Surrogate-model predictions

- SiC (No. 186), vanadium–vacancy pair moving on the carbon sublattice, 4H, q=+1: estimated HSE06 migration barrier 5.12 eV
- monoclinic HfO2, nearest-neighbour pair of the Hf vacancy and Lu at a site normally held by Hf: ML-HSE06 complex binding energy, Lu_Hf(-1) + v_Hf(-4) → Lu_Hf–v_Hf(-5) -0.67 eV
- silicon, Au on interstitial sites [-1]: ML-estimated r2SCAN activation energy for migration 0.57 eV
- wurtzite GaN, Mn_Ga-Mn_Ga complex: ML-predicted HSE06 (remark: shallow levels aren't counted) +2/+1 ionization level above the VBM 0.47 eV
- rutile SnO2, extra, interstitial Li atom paired with interstitial Mn: ML-predicted HSE06 binding energy of the neutral pair 0.26 eV
- α-quartz SiO2, Zn_Si substitution next to substitutional zirconium on the silicon sublattice: surrogate HSE06 (remark: shallow levels aren't counted) transition level above valence band (+1/0) 0.12 eV
- hafnon, HfSiO4, Ba_Hf-Zn_Hf complex: ML-predicted HSE06 binding energy (positive if they attract) (between neutral defects) 1.39 eV
- fluorite CaF2, complex of an interstitial Cr atom and one O atom in place of a host F atom at nearest-neighbour separation: ML-predicted HSE06 defect-pair binding energy for O_F(-1) + Cr_i(0) → O_F–Cr_i(-1) 0.37 eV
- zinc-blende ZnTe, C at an interstitial site directly beside a single Zn vacancy: surrogate HSE06 complex binding energy for total charge +1 1.98 eV
- α-Al2O3, Cl substituting for O in the first coordination shell of a single Be atom replacing Al: ML-HSE06 (remark: shallow levels aren't counted) transition level above valence band (+1/0) 0.83 eV
- orthorhombic Si2N2O, nearest-neighbour configuration of an extra Fe atom between lattice sites and N on the O sublattice: surrogate HSE06 binding energy for E_F pinned at the valence band's top 0.75 eV
- C (Fd-3m), B_C-Mo_C complex: ML-estimated HSE06 defect-pair binding energy for B_C(-1) + Mo_C(0) → B_C–Mo_C(-1) 0.27 eV
- bulk hexagonal BN, Ru interstitial [0]: ML-estimated r2SCAN energy barrier for diffusion (excluding formation) 0.36 eV
- HfZrO4 (Pc), Be in place of one Zr atom paired with a Te_O substitution, an ordered alloy: ML-HSE06 binding energy (positive if they attract) (Fermi level at the host's own trapped hole's level) 4.06 eV
- wurtzite AlN, 1NN complex of an extra Li atom between lattice sites with an interstitial Mn atom: ML-HSE06 (remark: shallow levels aren't counted) transition level below conduction band (+1/0) 0.81 eV
- hexagonal La2O3 (P-3m1), substitutional Al on the La site directly beside P occupying one O site: ML-HSE06 charge-conserving binding energy for Al_La(0) + P_O(+5) → Al_La–P_O(+5) 1.92 eV
- 2H-MoS2 (P63/mmc), Al_Mo-Be_i complex: ML-HSE06 association energy for Al_Mo(-2) + Be_i(+1) → Al_Mo–Be_i(-1) 2.64 eV
- wurtzite ZnO, In on Zn's site next to interstitial Mn: surrogate HSE06 binding energy (positive if they attract) (Fermi level at mid-gap) -0.85 eV
- β-Si3N4, K on Si's site next to a vacancy of Si: surrogate HSE06 binding energy (positive if they attract) (K_Si(0) + v_Si(0) → K_Si–v_Si(0)) 4.28 eV
- β-Ga2O3, interstitial Co atom in charge state +2: ML-predicted r2SCAN migration barrier 0.27 eV
- bixbyite Y2O3, N on O's site next to interstitial Na: estimated HSE06 (remark: shallow levels aren't counted) depth of the +5/+3 level below the CBM 4.58 eV
- monoclinic ZrO2, Li at a Zr site beside an Al atom occupying a Zr site: ML-HSE06 binding energy (positive if they attract) (between neutral defects) 1.37 eV
- zinc-blende GaP, nearest-neighbor pair of Y on the Ga site and Sr replacing a Ga atom: estimated HSE06 binding energy (attraction positive) for Sr_Ga(0) + Y_Ga(0) → Sr_Ga–Y_Ga(0) 0.03 eV
- cubic Sc2O3 (Ia-3), Te_O-F_i pair: ML-HSE06 (remark: shallow levels aren't counted) +3/+2 ionization level above the VBM 1.3 eV
- zinc-blende GaAs, Mg on Ga's site next to interstitial N: estimated HSE06 (remark: shallow levels aren't counted) depth of the -1/-2 level below the CBM 0.22 eV
- diamond-cubic Ge, Te substituting for Ge as a nearest neighbour of Bi substituting for Ge: ML-predicted HSE06 (remark: shallow levels aren't counted) transition level above valence band (+3/+1) 0.24 eV
- zinc-blende InP, nearest-neighbor pair of a Sn atom occupying an In site and Mo in place of one In atom: surrogate HSE06 (remark: shallow levels aren't counted) +2/+1 charge-state transition energy above the VBM 0.88 eV
- rhombohedral LaAlO3, nearest-neighbor pair of a K interstitial and Ca at an Al site: ML-predicted HSE06 neutral binding energy 5.1 eV
- crystalline InGaZnO4, with Ga and Zn ordered in rows, Ta_In-Zr_Ga pair: ML-estimated HSE06 binding energy (positive if they attract) (between neutral defects) -0.33 eV
- SrTiO3 (I4/mcm), Cu_i, q = +3, tetragonal: ML-predicted r2SCAN migration barrier 1.8 eV